Approximate values from a learned model for materials that may not exist.

Calculations on triclinic C10H10Br2N2 in P-1, no. 2 with ML-r2SCAN+rVV10 yield an electron density-of-states effective mass of 5.0 m₀.

Calculations on Be4B6O12Te in I-43m with ML-DFT-r2SCAN yield an electron density-of-states effective mass of 1.14 m₀.

With ML-r2SCAN+rVV10, we obtain for tetragonal Ag2AsLiS4 in I-4, no. 82 an electron density-of-states effective mass of 0.35 m₀.

Calculations on triclinic H22I8NiO10Sn8 in P-1, no. 2 with ML-r2SCAN+rVV10 yield an electron density-of-states effective mass of 6.0 m₀.